Ca5Sb4O15 (R3c, #161)
functional: ML-DFT-r2SCAN
birefringence: 0.01

Zr2SiC4N2O19 (Pma2, #28)
functional: ML-r2SCANh, of the electrons alone, at long wavelengths
birefringence: 0.08

GdCuO3 (Pbcm, #57)
functional: ML-DFT-r2SCAN
birefringence: 0.59

GeSiO3 (P2_1/c, #14)
functional: ML-DFT-HSE06
birefringence: 0.07

CaNb2V2O11 (R-3m, #166)
functional: ML-DFT-HSE06
birefringence: 0.07

Al2SnS4 (Cccm, #66)
functional: ML-DFT-HSE06
birefringence: 0.17

Ca4Te3Se (P-43m, #215)
functional: ML-r2SCAN and r2SCAN+rVV10
birefringence: 0.00

C22H27CoO6Ti (P1, #1)
functional: ML-DFT-HSE06
birefringence: 0.10

BaDyAgO3 (P2_1/m, #11)
functional: ML-DFT-HSE06
birefringence: 0.06

Sr2RuH6 (Fm-3m, #225)
functional: ML-DFT-r2SCAN
birefringence: 0.00

Ca4CoTaO8 (Cmmm)
functional: ML-DFT-HSE06
birefringence: 0.04

SrLu2Si2O7F2 (C2/c, #15)
functional: ML-DFT-HSE06
birefringence: 0.03